Estimates, from a fitted model

compound | ML-estimated shear modulus G [GPa]
Ba6Sn2P9, 23.4
ZrTa2Ga2, 86
Pt6AlSiC4, 54
Co2La7, 13.0
Ni2Zn3Si, 64
Y10Er3Ir4, 21.3
SnN, 64
TaSbS2O8, 24.1
CeSnAg2, 25.3
Al1.927V0.05Fe0.028Sn0.995O5, 96
AlSiC4Fe6, 109
SrEr2Al2O7, 111
Cs3Ru2Br9, 6.0
Fe2TeO4, 34.5
Te10S29, 10.0
Sn0.25Bi0.75, 12.5
HoSi2Os, 72
LiAl2Si, 48.7
Al0.96B0.04, 32.5
SiAsPt, 81
K3GdC3O9, 22.9
Fm-3m B12Nd, 191
BaZrGeO5, 49.2
MgH2C2S4, 7.0
Al2(FeGe)3, 77
BaMg9Si2Te6Se8, 17.0
SmClO4, 22.1
Pm-3m Cr0.2Al0.8Co6.12W0.88, 108
silver hexafluoroaluminate, 18.6
HfZrSn, 58
GdNi0.48Fe2.52, 47.2